Compound, Symmetry, System, Method, Remark, Result
ordered MgSe₀.₂Te₀.₈, I4/mmm, "magnesium self-interstitial, defect formation energy minimized over growth conditions", ML-r2SCAN with HSE06 band edges, further charges may be stable, formation energy for E_F in the middle of the band gap 0.69 eV
Mg₂SrO₃, Immm, hydrogen interstitial defect, "an ML model of the study of a defect (r2SCAN, against HSE06's band edges)", further charges may be stable, ΔE_f of the defect at midgap under optimal growth conditions for its formation 1.30 eV
ordered MgTe₀.₇₅S₀.₂₅, Pmn2₁, "cadmium interstitial defect, defect formation energy minimized over growth conditions", ML-r2SCAN+rVV10 with HSE06 band edges, further charges may be stable, formation energy for E_F in the middle of the band gap 1.67 eV
Al₂Si₂O₇, Aea2, fluorine-on-oxygen substitution, "an ML model of the study of a defect (r2SCAN, against HSE06's band edges, with one trapped carrier's self-interaction removed)", further charges may be stable, ΔE_f of the defect at midgap under optimal growth conditions for its formation 0.49 eV
Sc₂S₃, Fddd, phosphorus-on-sulfur substitution, "an ML model of the study of a defect (r2SCAN, against HSE06's band edges)", further charges may be stable, ΔE_f of the defect at midgap under optimal growth conditions for its formation 1.49 eV
Zn₂Y₄CS₆, Pm, "carbon self-interstitial, defect formation energy minimized over growth conditions", ML-r2SCAN+rVV10 with HSE06 band edges, further charges may be stable, formation energy for E_F in the middle of the band gap 2.76 eV
ZnCdSe2, P1, "At on Se's site, in the growth that favours it most", ML-r2SCAN+rVV10 with HSE06 band edges, further charges may be stable, formation energy for E_F in the middle of the band gap 0.49 eV
SrGeTeO₆, P312, "vacancy on the strontium sublattice, defect formation energy minimized over growth conditions", ML-r2SCAN with HSE06 band edges, further charges may be stable, formation energy for E_F in the middle of the band gap 3.64 eV
Li2AgSiO4, P42/m, Li on O's site, "an ML model of the study of a defect (r2SCAN, against HSE06's band edges)", further charges may be stable, ΔE_f of the defect at midgap under optimal growth conditions for its formation 2.59 eV
RaSr5O6, C2/m, "Ra vacancy, in the growth that favours it most", ML-r2SCAN with HSE06 band edges, further charges may be stable, formation energy for E_F in the middle of the band gap -0.02 eV
TaYS₄, C2/c, "yttrium-on-tantalum antisite defect, defect formation energy minimized over growth conditions", ML-r2SCAN+rVV10 with HSE06 band edges, further charges may be stable, formation energy for E_F in the middle of the band gap 1.72 eV
ordered Mg₀.₁₂₅Zn₀.₈₇₅Se, F4̄3m, "hydrogen interstitial defect, defect formation energy minimized over growth conditions", ML-r2SCAN with HSE06 band edges, further charges may be stable, formation energy for E_F in the middle of the band gap 1.97 eV
Ca2Hf7O16, R-3, "Nb on Hf's site, in the growth that favours it most", ML-r2SCAN with HSE06 band edges, further charges may be stable, formation energy for E_F in the middle of the band gap 0.31 eV
SnZnAgLiTe₄, I4̄, hydrogen interstitial defect, "an ML model of the study of a defect (r2SCAN+rVV10, against HSE06's band edges)", further charges may be stable, ΔE_f of the defect at midgap under optimal growth conditions for its formation 1.71 eV
ordered Hg₀.₅Zn₀.₅Te, Pmn2₁, "thulium-on-mercury substitution, defect formation energy minimized over growth conditions", ML-r2SCAN with HSE06 band edges, further charges may be stable, formation energy for E_F in the middle of the band gap 1.17 eV
Bi₂CaS₄, Pnma, "vacancy on the bismuth sublattice, defect formation energy minimized over growth conditions", ML-r2SCAN with HSE06 band edges, further charges may be stable, formation energy for E_F in the middle of the band gap 1.11 eV
CuBSe₂, I4̄2d, "arsenic-on-selenium substitution, defect formation energy minimized over growth conditions", ML-r2SCAN with HSE06 band edges, further charges may be stable, formation energy for E_F in the middle of the band gap 0.34 eV
C₆H₅BrN₂O₂, Pna2₁, "vacancy on the oxygen sublattice, defect formation energy minimized over growth conditions", ML-r2SCAN with HSE06 band edges, further charges may be stable, formation energy for E_F in the middle of the band gap 0.45 eV
AlCs₂HF₄, Pnma, "fluorine-on-cesium antisite defect, defect formation energy minimized over growth conditions", ML-r2SCAN with HSE06 band edges, further charges may be stable, formation energy for E_F in the middle of the band gap 1.98 eV
AlGaIn₂As₄, P222₁, "silicon-on-arsenic substitution, defect formation energy minimized over growth conditions", ML-r2SCAN with HSE06 band edges, further charges may be stable, formation energy for E_F in the middle of the band gap 0.75 eV
Mo₂ScKO₈, P3̄m1, "fluorine-on-oxygen substitution, defect formation energy minimized over growth conditions", ML-r2SCAN with HSE06 band edges, further charges may be stable, formation energy for E_F in the middle of the band gap 0.18 eV
Ni₃BaSe₄, P2, "barium self-interstitial, defect formation energy minimized over growth conditions", ML-r2SCAN+rVV10 with HSE06 band edges, further charges may be stable, formation energy for E_F in the middle of the band gap 3.85 eV
PaLa₂Na₂Se₆, C2/m, "protactinium self-interstitial, defect formation energy minimized over growth conditions", ML-r2SCAN+rVV10 with HSE06 band edges, further charges may be stable, formation energy for E_F in the middle of the band gap 1.75 eV
Li4P2S6, P-3m1, "C on S's site, in the growth that favours it most", ML-r2SCAN with HSE06 band edges, further charges may be stable, formation energy for E_F in the middle of the band gap 3.63 eV
Cd₂AgBS₄, Pmn2₁, "vacancy on the boron sublattice, defect formation energy minimized over growth conditions", ML-r2SCAN with HSE06 band edges, further charges may be stable, formation energy for E_F in the middle of the band gap 2.26 eV
AgCu2AsS4, I-42m, "Cu on Ag's site, in the growth that favours it most", ML-r2SCAN with HSE06 band edges, further charges may be stable, formation energy for E_F in the middle of the band gap 0.04 eV
Al₂InP₃, Cmc2₁, nitrogen-on-phosphorus substitution, "an ML model of the study of a defect (r2SCAN+rVV10, against HSE06's band edges, with one trapped carrier's self-interaction removed)", further charges may be stable, ΔE_f of the defect at midgap under optimal growth conditions for its formation 1.50 eV
B2AsSb, P-4m2, "Se on As's site, in the growth that favours it most", ML-r2SCAN+rVV10 with HSE06 band edges, further charges may be stable, formation energy for E_F in the middle of the band gap 1.45 eV
SnCuLa₃Se₇, P6₃, "tantalum-on-lanthanum substitution, defect formation energy minimized over growth conditions", ML-r2SCAN+rVV10 with HSE06 band edges, further charges may be stable, formation energy for E_F in the middle of the band gap 2.30 eV
Ca2ZnO3, Cmc21, "Cl on O's site, in the growth that favours it most", ML-r2SCAN with HSE06 band edges, further charges may be stable, formation energy for E_F in the middle of the band gap 0.29 eV
ordered Zn₀.₂₅Cd₀.₇₅Te, I4̄2m, "cadmium-on-zinc antisite defect, defect formation energy minimized over growth conditions", ML-r2SCAN+rVV10 with HSE06 band edges, further charges may be stable, formation energy for E_F in the middle of the band gap -0.01 eV
Y₂Ba₂O₅, C2/m, "uranium-on-barium substitution, defect formation energy minimized over growth conditions", ML-r2SCAN with HSE06 band edges, further charges may be stable, formation energy for E_F in the middle of the band gap -1.07 eV